Machine-learning estimates, not calculations

When monoclinic molybdenum dioxide (010) covered by hexagonal dysprosium (0001) is calculated with ML-r2SCAN+rVV10, the work of separation is 3.8 J/m². When P63/mmc Ti3AlC2(0001) on P63/mmc V2GaC(0001) is calculated with ML-r2SCAN+rVV10, the work of separation is 4.7 J/m². When Fm-3m SrS(100) on P42/mnm MgF2(100) is calculated with ML-r2SCAN+rVV10, the work of separation is 0.4 J/m². When Fm-3m Al(100) on F-43m ZnS(110) is calculated with ML-r2SCAN+rVV10 (remark: this method failed a lab check: work of separation), the work of separation is 0.7 J/m². We ran ML-r2SCAN+rVV10 on CrB-type nickel monoboride (010) covered by hexagonal YCu₅ (10-10) and found that its work of separation is 2.9 J/m². When Pmmn TaNi3(010) on Pm-3m PaIr3(110) is calculated with ML-r2SCAN+rVV10, the work of separation is 5.1 J/m². We ran ML-r2SCAN+rVV10 on orthorhombic Ba₂PdF₆ (100) covered by cubic SnF₃ (100) and found that its work of separation is 1.1 J/m². When 2H-AgAlO₂ (10-10) covered by cubic ruthenium aluminide (110) is calculated with ML-r2SCAN+rVV10 (remark: this method failed a lab check: work of separation), the work of separation is 1.9 J/m². When orthorhombic zirconium pentatelluride (010) covered by trigonal titanium diselenide (0001) is calculated with ML-r2SCAN+rVV10, the work of separation is 0.2 J/m². When kagome CoSn (20-21) covered by hexagonal Ta₂GaC (0001) is calculated with ML-r2SCAN+rVV10, the work of separation is 4.1 J/m². We ran ML-r2SCAN+rVV10 on orthorhombic copper antimony disulfide (001) covered by monoclinic Ir₄Si₅ (100) (remark: this method failed a lab check: work of separation) and found that its work of separation is 1.5 J/m². We ran ML-r2SCAN+rVV10 on tetragonal thulium oxyiodide (001) covered by tetragonal titanium trialuminide (101) (remark: this method failed a lab check: work of separation) and found that its work of separation is 0.5 J/m². We ran ML-r2SCAN+rVV10 on β-Lu₂Si₂O₇ (110) covered by rock-salt thorium monoselenide (100) (remark: this method failed a lab check: work of separation) and found that its work of separation is 0.8 J/m². When trigonal MgAl₂C₂ (0001) covered by hexagonal copper(II) sulfide (0001) is calculated with ML-r2SCAN+rVV10 (remark: this method failed a lab check: work of separation), the work of separation is 1.3 J/m². When orthorhombic vanadium monoboride (001) covered by orthorhombic CaAg (010) is calculated with ML-r2SCAN+rVV10, the work of separation is 2.2 J/m². We ran ML-r2SCAN+rVV10 on Fd-3m NdPt2(110) on Pm-3m TiRu(110) and found that its work of separation is 3.8 J/m². We ran ML-r2SCAN+rVV10 on tetragonal barium titanate (100) covered by tetragonal titanium trialuminide (001) (remark: this method failed a lab check: work of separation) and found that its work of separation is 2 J/m². When orthorhombic thallium iodide (111) covered by fcc copper (100) is calculated with ML-r2SCAN+rVV10 (remark: this method failed a lab check: work of separation), the work of separation is 0.9 J/m². When the strontium (001)/C40-type tantalum disilicide (11−21) interface is calculated with ML-r2SCAN+rVV10 (remark: this method has passed no lab check, and failed one on pairs that react), the work of separation is 1.6 J/m². We ran ML-r2SCAN+rVV10 on bcc cesium (100) covered by WC-type molybdenum phosphide (0001) and found that its work of separation is 1.5 J/m². We ran ML-r2SCAN+rVV10 on hexagonal niobium nitride (10-10) covered by monoclinic Ti₈Se₃ (20-1) and found that its work of separation is 4.1 J/m². We ran ML-r2SCAN+rVV10 on Fdd2 Y3Ge5(011) on Pa-3 PtP2(100) (remark: this method failed a lab check: work of separation) and found that its work of separation is 1.9 J/m². We ran ML-r2SCAN+rVV10 on P6/mmm TiB2(0001) on I41md NbAs(001) and found that its work of separation is 5.1 J/m². When cubic rubidium oxide (111) covered by tetragonal Nb₄N₅ (100) is calculated with ML-r2SCAN+rVV10 (remark: this method failed a lab check: work of separation), the work of separation is 0.6 J/m².